crystal  space group  method  result
W$_3$Pd$_2$Si$_2$  R3m  ML-r²SCAN  states at the Fermi level 0.33 per eV per atom
In0.5Ga0.5P/Al0.75Ga0.25P0.875Sb0.125 on AlAs0.3125P0.6875(001)  -  ML-HSE06 + spin-orbit coupling  predicted second layer's gap 1.8 eV